Formula & Space group & System & Theory & Ionization potential (IP) [eV] \\
\hline
Ca$_{24}$PN$_{15}$ & No. 148 & (40$\bar{4}$1) facet & ML-r2SCAN & 2.34 \\